The numbers that follow are not calculations or measurements: all are machine-learned estimates of what the specified method would give. Some random noise has been added.

For reference, the ML-predicted r2SCAN relaxed film-substrate work of separation for V(110) on Zr-ended Zr2SnC(0001) (211 MAX structure) with 8.2e14 atoms/cm² of O trapped beneath the film (remark: not checked against measurements) is 2.5 J/m².
With exchange and correlation described by ML-predicted HSE06, the complex binding energy (sum of the two neutral formation energies minus that of the neutral pair) for a single Al atom replacing Ge adjacent to Sb at a site normally held by Ge in Ge is 0.93 eV.
With exchange and correlation described by ML-predicted r2SCAN, the interfacial dopant segregation energy for the Al_i defect at the V3Si/Ge(001) interface (remark: an idealized interface) is about -2.9 eV.
We consider an interstitial Pd atom at the junction of Cr3Si and SiGe(001) (remark: an idealized interface), for which the ML-predicted r2SCAN interfacial dopant segregation energy is -1.8 eV.
The short answer is that the ML-predicted r2SCAN+rVV10 work of separation (relaxed separated slabs minus the joined interface, per unit area, with the impurity on its preferred side) for a film of Cu(001) on ZrO2-ended cubic perovskite-type BaZrO3(001) with Cl at an areal density of 5.7 nm^-2 at the interface (remark: this method failed a lab check: a work of adhesion's change between two substrates) is 0.6 J/m2.
The ML-predicted HSE06 value of the pair binding energy for a complex of an extra Mn atom between lattice sites and Nb occupying one Ge site at nearest-neighbour separation in SiGe, ordered as zinc blende (the real alloy is random) (remark: all defects neutral) is about 1.3 eV.
Checked the ML-predicted r2SCAN work of separation after relaxation for the interface between Cr(110) and Y2O3(110) (bixbyite structure) containing 1/3 ML of Cl (remark: not checked against measurements) and got about 0.6 J/m².
ML-predicted r2SCAN+rVV10 relaxed adhesion energy (work per area to split the interface, minimized over which surface keeps the impurity) for an interface holding O impurities at 1.0e15 cm⁻² between Ir(001) and rutile-type IrO2(110) (remark: this method has passed no lab check, and failed one on pairs that react): about 1.27 J/m2.
If ML-predicted HSE06 is used for the Zn interstitial directly beside a single Cr atom replacing Ge in Ge, the resulting pair dissociation energy (energy needed to split the neutral pair into isolated neutral defects) is 1.96 eV.
For the Cu_i defect as a nearest neighbour of the Au_Si substitutional defect in Si (Fd-3m), the neutral-state binding energy expected from ML-predicted HSE06 is 1.3 eV.
The impurity-modified work of separation for the In(101)/C40-type TaSi2(11-21) interface with 6.9e14 atoms/cm² of C (remark: not checked against measurements), according to ML-predicted r2SCAN, is 1.07 J/m2.
With the ML-predicted r2SCAN functional, the interfacial work of separation for a layer of Cu(001) on a substrate of CaF2(111) (fluorite structure) with B at an areal density of 5.2 nm^-2 sandwiched between them (remark: not checked against measurements) works out to 0.43 J/m2.
For a single P atom replacing Si at the boundary between Si(001) and a film of Co (remark: an idealized interface), the segregation energy expected from ML-predicted r2SCAN is -0.9 eV.
Property: defect-pair binding energy (all species neutral, positive for attraction); system: the Sc_Ge substitutional defect and a single Cl interstitial on neighbouring sites in rutile GeO2; ML-predicted HSE06 value: 1.87 eV.
Next is a vacancy with one As on neighbouring lattice sites in Si with the Ni_i defect attached (remark: all defects neutral), where ML-predicted HSE06 puts the binding energy of the added interstitial at 3.3 eV.
Evaluating the complex binding energy (sum of the two neutral formation energies minus that of the neutral pair) for the 1NN complex of an empty O lattice site with substitutional Sr on the Si site in α-quartz SiO2 with ML-predicted HSE06 gives 6.73 eV.
Within ML-predicted r2SCAN+rVV10, the relaxed work of separation for corundum-type In2O3(01-12) coated with Co(0001), with 3.1e14 C atoms per square centimetre at the boundary (remark: this method failed a lab check: a work of adhesion's change between two substrates) comes to 1.79 J/m².
For the segregation energy (best interface site versus semiconductor bulk, negative values favour pile-up) of B at a site normally held by Si at the Si(111) face beneath a layer of NbNi3 (remark: an idealized interface), ML-predicted r2SCAN yields about -0.4 eV.
